Estimated by a model fitted to DFT

Formula & Symmetry & Case & Theory & Remark & Result \\
\hline
wurtzite GaN & No. 186 & Sr_Ga–S_N center & estimated HSE06 & shallow levels aren't counted & (0/+) defect level above the top of the valence band 0.39 eV \\
monoclinic HfO2 & No. 14 & Re_Hf–C_O center & ML-HSE06 & shallow levels aren't counted & (2-/-) defect level above the top of the valence band 4.76 eV \\